# Machine-learning estimates (not first-principles results)

ML-r2SCAN predicts that the (310) facet of CdLi₉Na₉As₈ (P4/m) has an ionization potential of 2.80 eV. ML-r2SCAN predicts that Ge₃FeTe₄ (P3̄m1) has an energy of formation of 0.03 eV per atom. ML-HSE06 gives HgMgP₂O₇ (P1̄) a predicted band gap of 4.07 eV. ML-r2SCAN predicts that the (100) facet of Y₃CaTe₄ (Pm3̄m) has a surface energy of 0.38 J/m². ML-r2SCAN predicts that Ce₂Tl₃NaS₆ (Imm2) has an electronic permittivity by r2SCAN of 8.1. ML-r2SCAN+rVV10 gives NbP (001) [I4₁md] grown on IrO₂ (100) [P4₂/mnm] (remark: this method failed a lab check) a work of separation of 5.18 J/m². ML-r2SCAN+rVV10 gives (H₃O)Br·H₂O (P2₁/c) a mean electron mass of 0.41 electron masses. ML-r2SCAN predicts that the (031) facet of PtBaGe₂ (Immm) has a work function of 3.11 eV. ML-HSE06 gives the antimony self-interstitial in AlSc₃Sb₄ (I4̄2m) (remark: further charges may be stable) a transition level above valence band (+1/0) of 0.57 eV. ML-HSE06 gives Al₂SiTe (I4̄2d) an energy of formation of -0.19 eV per atom. ML-r2SCAN+rVV10 gives Y₅Ge₃ (101̄0) [P6₃/mcm] grown on Dy₂O₂Te (103) [I4/mmm] (remark: this method failed a lab check) a work of separation of 1.62 J/m². ML-r2SCAN+rVV10 with HSE06 band edges predicts that N on Se's site in AgScP2Se6 (P-31c) (in the growth that favours it most) (remark: further charges may be stable) has a formation energy with Fermi level in mid gap of 1.34 eV.